Estimates, from a fitted model

For each compound: ML-estimated C_12 [GPa]; ML-estimated volume per atom [Å³]; ML-estimated highest phonon frequency [cm⁻¹]; ML-estimated bulk modulus K [gigapascals]
Zr8Co, 71 21.9 210 90
MoNiV3Al3O16, 73 12.20 1000 100
hexagonal Fe0.95Ga0.05 (P6_3/mmc), 120 11.92 320 160
Mo2Mn2HoRb3Se11, 15 29.1 340 20
Cu3Si2O7, 90 10.66 990 90
Hf0.91Y0.09O1.909, 150 11.59 760 190
H1.94F0.06, 0.73 12.08 3900 1.3
SCl6, 4.1 26.9 660 7.7
Cr2Ho2O7, 130 11.32 730 190
SnAg, 62 22.2 160 62
Mn2.43Fe0.47Ca0.12Al1.98Ge1.5Si1.5O12, 110 10.29 990 160
Cs2Se, 8 44.1 100 14
GaZn, 39 16.91 200 68
VHoMo, 73 19.23 270 100
cubic Fe8Ga7La21C12 (Fm-3m), 38 21.9 490 72
Ta0.91W0.09, 160 17.88 180 210
Mg21Fe8Bi7C12, 53 16.30 760 79
Mg0.24Nb0.76PbO3, 73 13.54 820 100
Cu0.94Au0.06, 120 12.08 250 150
Tb2YAs3, 31 24.5 210 80
Sm0.5Dy0.5N, 80 15.28 440 160
Ta0.67W0.33, 180 17.29 190 230
MnCd, 61 18.06 200 67
As0.67N0.33, 33 18.51 640 39
La2SiRh, 54 25.2 300 65
Pt0.6Mn0.4, 120 14.69 230 200
MnSn0.15Ge0.85, 49 14.82 310 100
Li0.52Mg0.48, 18 21.5 320 22
F (Im-3m), 3.4 15.47 1100 3.9
Ti2MgNd2O8, 120 12.05 770 160
Sn0.9824Te0.8Se0.2, 9 30.8 69 41
K2HfBr6, 11 32.8 230 14